Estimated by a model fitted to DFT

Formula, System, Functional, Remark, E(+2/+1) − E_VBM [eV]
4H-SiC, Ga on C's site next to P on C's site, surrogate HSE06, shallow levels aren't counted, 0.31